# Machine-learning estimates for possibly hypothetical materials (not calculations)

crystal  functional  remark  hole barrier from the first layer into the second [eV]
Pb0.5Sr0.5HfO3–Pb0.5Sr0.5TiO3 heterointerface on SrGeO3(001)  an ML model of a dielectric-dependent hybrid + spin-orbit coupling  this method failed a lab check  -0.14
β-Ga2O3/β-Al0.5In0.5GaO3 on β-AlGaO3(001)  an ML model of a dielectric-dependent hybrid + spin-orbit coupling  this method failed a lab check  -0.33
β-Al1.25In0.5Ga0.25O3–β-In0.25Al0.75GaO3 heterointerface on β-Al0.5Ga1.5O3(001)  an ML model of a dielectric-dependent hybrid + spin-orbit coupling  this method failed a lab check  -0.04
β-Al1.5In0.25Ga0.25O3–β-AlGaO3 heterointerface on β-Al0.75Ga1.25O3(−201)  an ML model of a dielectric-dependent hybrid + spin-orbit coupling  this method failed a lab check  0.09
potassium niobate–strontium zirconate heterointerface on KTa0.75Nb0.25O3(001)  an ML model of a dielectric-dependent hybrid + spin-orbit coupling  this method failed a lab check  0.45
PbSn0.5Zr0.5O3–Sr0.5Pb0.5Hf0.25Ti0.75O3 heterointerface on SrZrO3(001)  an ML model of a dielectric-dependent hybrid + spin-orbit coupling  this method failed a lab check  -0.13
BaTi0.75Sn0.25O3–CaTi0.25Hf0.75O3 heterointerface on CaSnO3(001)  an ML model of a dielectric-dependent hybrid + spin-orbit coupling  this method failed a lab check  0.26
yttrium scandate–lead titanate heterointerface on LaAlO3(001)  an ML model of a dielectric-dependent hybrid + spin-orbit coupling  this method failed a lab check  -1.26